# Learned estimates of DFT results for real and hypothetical materials (not first-principles results)

[ML-HSE06] La4SnAsPtS9 (space group Cm, No. 8): estimated electronic band gap = 0.53 eV
[ML-r2SCAN] Cu2La3 (space group P4/mbm, No. 127): Drude plasma energy ħΩ_p = 2.76 eV
[ML-r2SCAN] Zn2Hf3Y2 (space group R3m, No. 160): modulus of rigidity (G) = 43.8 GPa
[ML-r2SCAN] NiMnSi2 (space group Cm, No. 8), (10-1)-oriented surface: surface energy σ = 1.67 J m-2
[ML-r²SCAN+rVV10] I4/mcm Nb5Si3(110) on P-3m1 MgI2(0001) (remark: this method failed a lab check): work of separation (WoS) = 0.50 J m-2
[ML-r2SCAN] GaCu3Ni2 (space group Cmcm, No. 63), copper–gallium anti-site defect pair, charge: 0: antisite pair formation energy (nearby sites) = 0.16 eV
[ML-r2SCAN] Ba2Na6ZnCr3N10 (space group P4mm): average electron effective mass = 2.34 mₑ
[ML-r²SCAN with hybrid band edges] film of a-Hf0.9B0.1O1.95 on WS2 monolayer (remark: a learned potential made the glass; this method failed a lab check): conduction band offset (barrier for electrons) = 1.92 eV
[ML-r2SCAN] Co7FeSr2Ba14N16 (space group P-3m1, No. 164): modulus of rigidity (G) = 26.0 GPa
[an ML model of the study of a defect (r²SCAN, against HSE06's band edges)] BiZnCs (space group Cmcm, No. 63), Li replacing Zn (remark: further charges may be stable): energy of formation of the defect with the Fermi energy at the gap centre, in the growth limit that favours it = 0.24 eV
[ML-r2SCAN] YLaTeO6 (space group P312, No. 149), temperature: 300: lattice contribution to the thermal conductivity at 300 K (directional average, single isotope per element, r2SCAN + BTE) = 5.5 W/m·K
[ML-r2SCAN] CrVGe2 (space group Cm, No. 8): formation enthalpy = -0.12 eV atom⁻¹
[ML-r²SCAN+rVV10] HgCs2GeTe4 (space group I-42m, No. 121), (102)-oriented surface: surface energy σ = 0.30 J m-2
[ML-r2SCAN] Fe3Al6Li12Si4Ge6 (space group Pn-3, No. 201): bulk resistivity at room temperature = 82 μΩ-cm
[ML-r2SCAN] Pt9Ag3La13 (space group Imm2, No. 44), (101)-oriented surface: vacuum work function = 2.82 eV
[ML-r²SCAN+U] ordered Na0.5Rb0.5O (space group Cmcm, No. 63): bulk elastic modulus = 38.4 GPa